These calculated values have been blurred a little, so none is exact.

If you need the barrier height for holes going from AgScSe2 to SnS for trigonal AgScSe2 (10-10) on top of orthorhombic SnS (100), approximate r2SCAN+rVV10 with HSE06 band edges gives about -0.05 eV.
In this work, the barrier height for holes going from Sr2NI to Se for rhombohedral Sr2NI (10-11) on top of trigonal Se (10-10) at the approximate r2SCAN+rVV10 with HSE06 band edges level is about 0.23 eV.
System: Fm-3m PbS(100) on I-42m Cu2CdGeTe4(001); functional: approximate r2SCAN+rVV10 with HSE06 band edges; barrier height for holes going from PbS to Cu2CdGeTe4: about -1.1 eV.
The approximate r2SCAN+rVV10 with HSE06 band edges barrier height for holes going from BaTiO3 to PbF2 for orthorhombic BaTiO3 (010) on top of β-PbF2 (110) is 1.25 eV.
The barrier height for holes going from GaAs to In6S7 for cubic GaAs (110) on top of monoclinic In6S7 (100), according to approximate r2SCAN+rVV10 with HSE06 band edges, is -0.10 eV.
Within approximate r2SCAN+rVV10 with HSE06 band edges, the barrier height for holes going from CdCN2 to CdS for R-3m CdCN2(01-12) on P63mc CdS(10-10) comes to about 0.10 eV.
The barrier height for holes going from PtS2 to TlBiS2 for trigonal PtS2 (0001) on top of rhombohedral TlBiS2 (0001), according to approximate r2SCAN+rVV10 with HSE06 band edges, is about -1.03 eV.
With approximate r2SCAN+rVV10 with HSE06 band edges, the barrier height for holes going from SrBi2Ta2O9 to Ca3Ti2O7 for orthorhombic SrBi2Ta2O9 (100) on top of Ruddlesden-Popper Ca3Ti2O7 (100) is about 0.1 eV.
Method: approximate r2SCAN+rVV10 with HSE06 band edges; property: barrier height for holes going from BiI3 to CaWO4; structure: rhombohedral BiI3 (0001) on top of scheelite CaWO4 (112); value: 1.92 eV.
Applied to orthorhombic FeP2 (010) on top of orthorhombic Si2N2O (110), approximate r2SCAN+rVV10 with HSE06 band edges gives the barrier height for holes going from FeP2 to Si2N2O as about 1.20 eV.
